ML-DFT (r2SCAN) predicts that Ho7Si2C6 (No. 164) has a volume of 17.3 Å³ per atom. ML-DFT (r2SCAN) gives Ca3Ag2InAl6 (R-3m) a volume of 20.8 Å³ per atom.